Within an ML model of a dielectric-dependent hybrid + SOC, the SrHfO3/KTa0.25Nb0.75O3 interface on a (001) PbSn0.75Ti0.25O3 substrate (remark: this method failed a lab check) is found to have an electron barrier from the first layer into the second of -2.98 eV.
PbSnO3/Sr0.5Pb0.5ZrO3 on BaSnO3(001) was studied in an ML model of a dielectric-dependent hybrid + SOC (remark: this method failed a lab check), where its electron barrier from the first layer into the second equals 1.75 eV.